Surrogate-model predictions

| Compound | Method | Separation work [J/m²] |
|---|---|---|
| MgGeAs₂ (110) [I4̄2d] covered by CuAlO₂ (101̄0) [P6₃/mmc] | estimated r²SCAN+rVV10 | 0.61 |
| CoPt (100) [P4/mmm] covered by NdCd (100) [Pm3̄m] | estimated r²SCAN+rVV10 | 4.39 |